Compound  Functional  Remark  n-type Schottky barrier [eV]
Mg5Ga2 on Si(110)  ML-r2SCAN with HSE06 band edges  this method failed a lab check  0.5